# Approximate values from a learned model

| Crystal | Space group | Case | Theory | Result |
|---|---|---|---|---|
| Mg2Mn2Al3Sn | P4/nmm | - | ML-r²SCAN | shear modulus 39.8 GPa |
| TiMnAs2 | P3112 | neutral As vacancy, As-rich | ML-r²SCAN | formation energy 2.49 eV |